# ML estimates for real and hypothetical materials

compound & space group & theory & cohesive energy with spin-orbit coupling [eV/atom] \\
\hline
Hf2O3 & Cmcm & ML-r²SCAN+rVV10 & 7.5 \\